compound  space group  theory  high-frequency dielectric constant
rhombohedral lutetium(III) hydroxide  R-3  ML-HSE06, on the structure from r2SCAN+U  2.85